Surrogate-model predictions

ML-predicted HSE06 gives substitutional C on the O sublattice paired with a Li atom occupying an Al site in alpha-Al2O3 an energy lowering upon pairing, C_O(+6) + Li_Al(-1) → C_O–Li_Al(+5) of 4.95 eV.